props['Li2RbSb']['ML-estimated electron affinity'] = '1.87 electronvolts'